Task: estimate the ML-r2SCAN+rVV10 with HSE06 band edges result for Hf-terminated SrHfO₃ (010) covered by Li (110).
Answer: electron Schottky barrier 0.89 eV

Q: What does ML-r2SCAN+rVV10 with HSE06 band edges give for β-gallia-type Al₂O₃ (100) covered by K (110)?
A: The electron Schottky barrier is 0.93 eV.

Task: estimate the ML-r2SCAN+rVV10 with HSE06 band edges result for YOF (0001) covered by Pd (001).
Answer: electron Schottky barrier 3.67 eV

Task: estimate the ML-r2SCAN+rVV10 with HSE06 band edges result for LiAlO₂ (100) covered by Mo (110).
Answer: electron Schottky barrier 2.17 eV

Q: What does ML-r2SCAN+rVV10 with HSE06 band edges give for Ca-terminated CaSnO₃ (010) covered by Bi (0001)?
A: The electron Schottky barrier is 1.36 eV.

Q: What does ML-r2SCAN+rVV10 with HSE06 band edges give for CuAlO₂ (01−12) covered by TiN (001)?
A: The electron Schottky barrier is 0.95 eV.

Q: What does ML-r2SCAN+rVV10 with HSE06 band edges give for Mg-terminated KMgF₃ (001) covered by TiAl (101)?
A: The electron Schottky barrier is 3.62 eV.

Q: What does ML-r2SCAN+rVV10 with HSE06 band edges give for corundum-type Al₂O₃ (11−20) covered by Zr (0001)?
A: The electron Schottky barrier is 2.76 eV.

Q: What does ML-r2SCAN+rVV10 with HSE06 band edges give for Au(001) on MgF2(101) (rutile structure)?
A: The electron Schottky barrier is 3.82 eV.

Task: estimate the ML-r2SCAN+rVV10 with HSE06 band edges result for BaO-terminated BaSnO₃ (001) covered by Pd (001).
Answer: electron Schottky barrier 0.28 eV

Q: What does ML-r2SCAN+rVV10 with HSE06 band edges give for Sr-terminated SrHfO₃ (101) covered by Pt₃Sn (111)?
A: The electron Schottky barrier is 2.94 eV.

Q: What does ML-r2SCAN+rVV10 with HSE06 band edges give for YAlO₃ (001) covered by Bi (0001)?
A: The electron Schottky barrier is 3.82 eV.

Q: What does ML-r2SCAN+rVV10 with HSE06 band edges give for ZnO (11−20) covered by Al (111)?
A: The electron Schottky barrier is -0.31 eV.

Task: estimate the ML-r2SCAN+rVV10 with HSE06 band edges result for α-cristobalite-type SiO₂ (101) covered by Re (0001).
Answer: electron Schottky barrier 3.67 eV

Q: What does ML-r2SCAN+rVV10 with HSE06 band edges give for CuZn(110) on ZnWO4(010) (wolframite structure)?
A: The electron Schottky barrier is 0.66 eV.

Q: What does ML-r2SCAN+rVV10 with HSE06 band edges give for YOF (0001) covered by Ni (111)?
A: The electron Schottky barrier is 3.14 eV.